Rough figures, taken from calculations and perturbed at random.

For B for Si in the film (site 2, with 2 Ti, 3 Ge and 2 Si as neighbours) at a contact of amorphous Ti0.50(Si,Ge)0.50 on Si0.5Ge0.5, sample 1, we find the approximate r2SCAN (VASP, unrelaxed) segregation energy relative to the bulk to be about -0.7 eV.
In the case of phosphorus replacing silicon at site 1 (surrounded by 2 Ge and 2 Si) in atomic layer 4 of sample 1 of an amorphous Ti0.62(Si,Ge)0.38 contact on Si0.5Ge0.5, the segregation energy relative to the bulk from approximate r2SCAN (VASP, unrelaxed) is -0.49 eV.
For S for Ge in the film (site 7, with 4 Ti and 1 Ge as neighbours) at a contact of amorphous Ti0.50Ge0.50 on Ge, sample 2, we find the approximate r2SCAN (Ansatz, on VASP's structure) segregation energy relative to the bulk to be -3.12 eV.
For the segregation energy relative to the bulk for In in a void of the film (site 2, with 2 Ti and 7 Si as neighbours) at a contact of amorphous Ti0.50Si0.50 on Si, sample 10, the approximate r2SCAN (VASP, relaxed, spin orbit: False) value is about -0.56 eV.
For a system consisting of Sn_Ge at the a-Ni0.50(Si,Ge)0.50/Si0.5Ge0.5 interface (layer 3, site 4, neighbors: 4 Si, sample 2), the approximate r2SCAN (VASP, unrelaxed, spin orbit: False) segregation energy relative to the bulk is -0.2 eV.
Note on Al for Si in plane 4 (site 3, with 4 Si as neighbours) at a contact of amorphous Ti0.50Si0.50 on Si, wide sample 3: segregation energy relative to the bulk with approximate r2SCAN (Ansatz, unrelaxed, k points: 3) is -0.90 eV.
The segregation energy relative to the bulk for Se for Si in the film (site 5, with 7 Ti and 1 Ge as neighbours) at a contact of amorphous Ti0.50(Si,Ge)0.50 on Si0.5Ge0.5, sample 21, according to approximate r2SCAN (VASP, relaxed), is about -2.8 eV.
The segregation energy relative to the bulk that approximate r2SCAN (Ansatz, unrelaxed) assigns to gallium replacing silicon at site 1 (surrounded by 3 Ge and 1 Si) in atomic layer 3 of sample 4 of an amorphous Ti0.33(Si,Ge)0.67 contact on Si0.5Ge0.5 is about -0.40 eV.
Note that the approximate r2SCAN (VASP, relaxed, k points: 6) segregation energy relative to the bulk for substitutional Ga on Si site 1 of plane 4, with 4 Si nearest neighbors, in sample 1 of an amorphous Zr0.50Si0.50 contact to Si is about -0.03 eV.
The segregation energy relative to the bulk obtained with approximate r2SCAN (Ansatz, unrelaxed, k points: 2, spin: False, spin orbit: False) for the Sb-for-Si substitution in layer 1 of a-Co0.50Si0.50/Si interface sample 2 (site 3, NN: 4 Co + 2 Si) is -0.98 eV.
The approximate r2SCAN (VASP, relaxed) segregation energy relative to the bulk for Se for Ge in the film (site 19, with 7 Ti and 1 Si as neighbours) at a contact of amorphous Ti0.50(Si,Ge)0.50 on Si0.5Ge0.5, wide sample 4 is -2.47 eV.
Within the approximate r2SCAN (VASP, relaxed) approximation, the segregation energy relative to the bulk for substitutional As on Si site 7, coordinated by 7 Ti, 2 Ge and 1 Si, in the amorphous layer at the Ti0.50(Si,Ge)0.50/Si0.5Ge0.5 interface (wide sample 3) takes the value about -1.2 eV.
Here the segregation energy relative to the bulk for In for Si in plane 4 (site 1, with 2 Ge and 2 Si as neighbours) at a contact of amorphous Ti0.50(Si,Ge)0.50 on Si0.5Ge0.5, wide sample 7 is given by approximate r2SCAN (VASP, relaxed) as -0.29 eV.
